These calculated values have been blurred a little, so none is exact

The Zn_B-V_B pair in charge state -4 in zinc-blende BAs was studied in approximate r2SCAN (remark: The guest and the vacancy have formal charges of one sign, so they may repel, and be kept together only by the definition; In r2SCAN a form with the empty site further from the guest, or the host further rearranged, lies up to 0.2 eV below the lowest compact form; The r2SCAN search in 216 sites also met a path whose top is at only about 3.1 eV), where its kinetic barrier to long-range diffusion (in all three dimensions) equals 3.1 eV. Interstitial O in α-quartz SiO2 (P3221) was studied in approximate HSE06, where its +1/0 ionization level above the VBM equals 0.91 eV. A nearest-neighbor pair of Ti in place of one Hf atom and Al replacing a Hf atom in polar orthorhombic HfO2 was studied in approximate HSE06 (remark: the host may rearrange around Al_Hf–Ti_Hf(+1); the host may rearrange around Al_Hf(+1); the host may rearrange around Ti_Hf(+2)), where its binding energy evaluated at the host's own trapped hole's level equals 0.14 eV. The nearest-neighbour pair of a single Si vacancy and a single B atom replacing C in 4H-SiC (P63mc) was studied in approximate HSE06 (remark: B_C–v_Si(-1) can rearrange into a lower defect; B_C–v_Si can rearrange into a lower defect; v_Si can rearrange into a lower defect), where its association energy for B_C(-1) + v_Si(0) → B_C–v_Si(-1) equals 0.98 eV. Mn interstitial in the +3 charge state in HfZrO4 (ordered ferroelectric, unpaired electrons: 4) was studied in approximate r2SCAN, where its migration enthalpy (along [1 0 0]) equals 2.95 eV. Ga replacing an Al atom next to a N_i interstitial in wurtzite AlN was studied in approximate HSE06, where its fixed-charge binding energy (q = -3) equals -0.15 eV. Within approximate HSE06, the nearest-neighbour pair of P on the Si sublattice and one Au atom in place of a host Si atom in diamond cubic Si (Fd-3m) is found to have a 0/-1 charge-state transition energy above the VBM of 0.17 eV. The 1NN complex of a vacancy on the Ga sublattice with the Mg_Ga substitutional defect in wurtzite GaN (P63mc) was studied in approximate HSE06 (remark: Mg_Ga–v_Ga can rearrange into a lower defect), where its binding energy of the complex formed via Mg_Ga(-1) + v_Ga(-2) → Mg_Ga–v_Ga(-3) equals -0.8 eV.